Machine-learning estimates for real and hypothetical materials (not simulated directly)

Sr3Ca4In3N2 [Cmmm] by ML-r²SCAN => shear modulus 31 GPa
Tc5FeCo6 [Cmmm] by ML-r²SCAN => shear modulus 117 GPa
Zn3BaF8 [Cmmm] by ML-r2SCAN+U => shear modulus 29 GPa
Sc5Ni [C2/m] by ML-r²SCAN => shear modulus 36 GPa
GdNi2Sn2 [P4/nmm] by ML-r²SCAN => shear modulus 35 GPa
NaMgInF6 [P321] by ML-r²SCAN => shear modulus 28 GPa
ScMn6In7Si4 [Pmmm] by ML-r²SCAN => shear modulus 46 GPa
C3H12Ga2N2Se7 [P21] by ML-r2SCAN+rVV10 => shear modulus 8 GPa